# Output of a DFT surrogate for possibly hypothetical materials (not first-principles results)

* IrCrSi₂ (space group P4/mmm, no. 123): ML-r²SCAN Debye characteristic temperature 444 K
* GaZn₃Y (space group I4mm, no. 107): ML-r²SCAN Debye characteristic temperature 344 K
* Sn₃VZr₁₂P₄Se₂ (space group Cc, no. 9): ML-r²SCAN Debye characteristic temperature 385 K
* Mn4Pd5In (space group Pmmm): ML-r²SCAN Debye characteristic temperature 347 K
* LaVO₅As (space group C2/c, no. 15): ML-r2SCAN+U Debye characteristic temperature 418 K
* Ru₂MgSr₆O₁₂ (space group C2/m, no. 12): ML-r²SCAN Debye characteristic temperature 500 K
* AuAl₃Ba₂ (space group Fmmm, no. 69): ML-r²SCAN Debye characteristic temperature 203 K
* Sr2Ag5In4 (space group Fmmm): ML-r²SCAN Debye characteristic temperature 197 K
* Ni₄Mn₅Hf (space group I4/mmm, no. 139): ML-r²SCAN Debye characteristic temperature 417 K
* Ga₃Cu₃Zr₂Sc (space group Amm2, no. 38): ML-r²SCAN Debye characteristic temperature 407 K
* Zn₂₀Mn₇Sc (space group Pmn2₁, no. 31): ML-r²SCAN Debye characteristic temperature 354 K
* Ca9Mg6Ga10S20O15 (space group I-4): ML-r²SCAN Debye characteristic temperature 406 K
* Cu2Pd(SO4)2 (space group P-1): ML-r²SCAN Debye characteristic temperature 338 K
* BiGaSr₂Sb (space group Pmmn, no. 59): ML-r2SCAN+rVV10 Debye characteristic temperature 178 K
* HfSCu (space group I4mm, no. 107): ML-r²SCAN Debye characteristic temperature 296 K
* ZrScP (space group Pnma, no. 62): ML-r²SCAN Debye characteristic temperature 464 K
* TaCo₂ScC (space group P4/mmm, no. 123): ML-r²SCAN Debye characteristic temperature 478 K
* Hf6Ni7Ga16 (space group Fm-3m): ML-r²SCAN Debye characteristic temperature 367 K
* Cr₂BaS₄ (space group Amm2, no. 38): ML-r²SCAN Debye characteristic temperature 309 K
* Ag₂Ga₆CO (space group Cm, no. 8): ML-r²SCAN Debye characteristic temperature 297 K
* Ti₁₁BaO₂₀ (space group P1̄, no. 2): ML-r2SCAN+U Debye characteristic temperature 588 K
* PtMnGe (space group Pnma, no. 62): ML-r²SCAN Debye characteristic temperature 238 K
* YCuTiTe3 (space group P21/m): ML-r²SCAN Debye characteristic temperature 237 K
* CuGa2(P2O7)2 (space group P21/c): ML-r²SCAN Debye characteristic temperature 540 K